Estimated by a model fitted to DFT

corundum aluminium oxide (R-3c, #167), diffusion of interstitial tantalum, q = 0; ML-r²SCAN; migration barrier 2.19 eV
zinc-blende carborundum, F_Si-F_Si associate; estimated HSE; pairing energy (positive means attraction) for (F_Si-F_Si)••• from F_Si• + F_Si•• 1.36 eV
zircon-type hafnium orthosilicate, Al_Si-W_Hf associate; ML-HSE; pairing energy (positive means attraction) for (Al_Si-W_Hf)′′′ from Al_Si′ + W_Hf′′ -0.54 eV
monoclinic ZrO2 (P21/c), Hf on Zr's site next to interstitial Cu; ML-HSE; pairing energy (positive means attraction) for Fermi level in the middle of the gap 0.02 eV
beta-gallia (C2/m, #12), As_O-I_O associate; surrogate HSE (remark: shallow levels aren't counted); (6+/4+) charge transition level above the VBM 0.67 eV
wurtzite gallium(III) nitride, V_Ga-O_i associate; ML-HSE; pairing energy (positive means attraction) for Fermi level in the middle of the gap 2.24 eV
bulk 2H-molybdenum(IV) sulfide (P63/mmc, #194), diffusion of interstitial calcium, q = +2; estimated r²SCAN; migration barrier 1.4 eV
rutile (titania), Hf_Ti-O_i associate; ML-estimated HSE; pairing energy (positive means attraction) for (Hf_Ti-O_i)•• from Hf_Ti× + O_i•• 0.05 eV
α-quartz silicon dioxide (P3221, #154), diffusion of interstitial zirconium, q = 0; surrogate r²SCAN; migration barrier 0.69 eV
ferroelectric orthorhombic hafnium dioxide, Cd_Hf-Mg_Hf associate; ML-HSE; pairing energy (positive means attraction) for (Cd_Hf-Mg_Hf)′′ from Cd_Hf′ + Mg_Hf′ 0.89 eV
Y2O3 (Ia-3), Mn migration by the vacancy mechanism, bixbyite, on Y's site, paired with a vacancy of Y, charge -4; ML-HSE; migration barrier 2.16 eV
bixbyite indium sesquioxide (Ia-3, #206), indium-vacancy-assisted migration of indium-site silver, q = -5; ML-estimated HSE; migration barrier 2 eV